However they are worded, all statements below give machine-learned estimates of the named method's results, not calculations or measurements. Some random noise has been added.

When the Ge_Si substitutional defect paired with interstitial B at nearest-neighbour distance in SiC (P63mc) is treated with estimated HSE06, the neutral complex binding energy is about 0.8 eV.
Within estimated HSE06, the pair binding energy (energy of the isolated neutral defects minus that of the neutral pair) for Fe occupying one Te site and Fe on the Te sublattice on neighbouring sites in monolayer MoTe2 comes to 0.56 eV.
The estimated HSE06 prediction for the defect binding energy (pair and separate parts all uncharged, positive means bound) of an extra Mn atom between lattice sites and one In atom in place of a host B atom side by side in bulk hexagonal BN is 1.62 eV.
Evaluating the pair binding energy (energy of the isolated neutral defects minus that of the neutral pair) for the Ni interstitial with a single Al interstitial as its nearest neighbour in rhombohedral LaAlO3 with estimated HSE06 gives 0.99 eV.
Applied to the Ag_i defect paired with interstitial Cu at nearest-neighbour distance in SiC (P63mc), estimated HSE06 gives the neutral-state binding energy as 2.29 eV.
The value we adopt for the estimated HSE06 defect-pair binding energy of a single Co adatom next to one Ti atom in place of a host Te atom in monolayer MoTe2 (remark: all defects neutral) is about 1.4 eV.
Estimated HSE06 predicts the neutral binding energy (referenced to the two isolated neutral defects, positive if pairing is favoured) for Cu at an interstitial site immediately neighbouring a single Sc interstitial in zinc-blende BAs to be 0.7 eV.
The table lists the estimated HSE06 binding energy (separated minus paired, all defects neutral) for an interstitial Au atom and As occupying one O site on neighbouring sites in crystalline InGaZnO4, with Ga and Zn ordered in rows as 0.7 eV.
According to estimated HSE06, the binding energy (cost of moving the two defects far apart, all species neutral) for the Bi_W substitutional defect and a vacancy on the W sublattice on neighbouring sites in bulk 2H-WSe2 equals about 0.6 eV.
The table lists the estimated HSE06 binding energy for a pair of adjacent defects in β-Ga2O3 comprising the Sr_Ga substitutional defect and the O monovacancy (remark: all defects neutral) as 3.6 eV.
Modelling a complex of the Mn_Zn substitutional defect and the Ag_Zn substitutional defect at nearest-neighbour separation in wurtzite ZnO with estimated HSE06, one finds that the binding energy (cost of moving the two defects far apart, all species neutral) is 2.6 eV.
At the estimated HSE06 level, the neutral-state binding energy for substitutional N on the O site paired with Ta occupying one Sn site at nearest-neighbour distance in litharge-type SnO is 1.8 eV.
Next is In at a site normally held by Al paired with a single Ag atom replacing Al at nearest-neighbour distance in α-Al2O3 (remark: all defects neutral), where estimated HSE06 puts the pairwise binding energy at 0.66 eV.
